formula  space group  system  functional  remark  result
SnTaO3N  Amm2  interstitial N  ML-hybrid DFT (HSE06)  further charges may be stable  transition level ε(0/1+) measured from the VBM 1.26 eV
amorphous Si36Ti48H16 at 2.085 g/cm³  -  -  ML-r2SCAN+rVV10  a learned potential made the glass  formation energy per atom (E_form) -0.38 eV/atom
tetragonal TaO2(100)/trigonal PtS2(0001) junction  -  -  ML-r2SCAN+rVV10  this method failed a lab check  ideal work of separation (W_sep) 0.41 J/m²
Co2MgAl3  P4/mmm  -  ML-DFT (r2SCAN)  -  E_form -0.31 eV/atom
LiC3O3N3H3Cl  R3m  (01-18) slab  ML-DFT (r2SCAN)  -  E_vac − E_VBM 6.96 eV
silicon ditelluride (SiTe2)  P2_1/c  point defect Si_Te  ML-r2SCAN+rVV10 with HSE06 band edges  further charges may be stable  transition level ε(0/1+) measured from the VBM 0.27 eV
CaAl2Se6 in bilayer form  -  -  ML-r2SCAN+rVV10  this method failed a lab check  work of adhesion (Wad) 0.283 J/m²
Ti2GaAl6  C2/m  -  ML-DFT (r2SCAN)  -  E_form -0.32 eV/atom
Ti2FePdP2  I-42d  Ti vacancy, in the growth that favours it most  ML-r2SCAN with HSE06 band edges  further charges may be stable  formation energy ΔEf with the Fermi level at the center of the bandgap 1.79 eV
Dy2In2SnMoO11  Ama2  -  ML-DFT (r2SCAN)  -  bulk modulus B0 164 GPa
Mo3Se2  P-3m1  -  ML-rev-vdW-DF2  -  E_form -0.21 eV/atom
Hf7Cr7Cu7MoS31  P2_1/m  300 K  ML-DFT (r2SCAN)  -  κL (isotopically pure) 3.6 W/(m·K)
Pu5Ga2Sb  I4/mcm  (110) slab  ML-DFT (r2SCAN)  -  vacuum work function 3.23 eV
CsPaBr6  R-3m  (0001) slab  ML-r2SCAN+rVV10  -  E_vac − E_VBM 6.93 eV
Mg3ZrGeO6  C2  -  ML-hybrid DFT (HSE06)  -  predicted energy gap 3.32 eV
Ti7MnIn10  I4/mmm  -  ML-DFT (r2SCAN)  -  E_form -0.23 eV/atom